# Estimates from a network trained on simulations

RbBa2O5P (#140) was studied in ML-HSE06, where its predicted bandgap energy equals 4.5 eV. The (100) facet of C10H12N4O4 (#4) (from the bulk band edges) was studied in ML-HSE06, where its VBM depth below vacuum equals 6.2 eV. Within ML-DD-RSH-CAM with spin-orbit coupling, Na2ZrO3 (Im-3m) is found to have a predicted bandgap energy of 7.5 eV. Within ML-r2SCAN, amorphous Si67P17Sr16 oxynitride with 33% N (remark: a learned potential made the glass) is found to have an εs of 7.0.